Machine-learning estimates, not calculations

Q: What does ML-estimated r²SCAN+rVV10 give for the PrHg(110) [Pm-3m]/Li₂Se(111) [Fm-3m] interface (remark: this method failed a lab check: work of separation)?
A: The work of separation (WoS) is 0.66 J m⁻².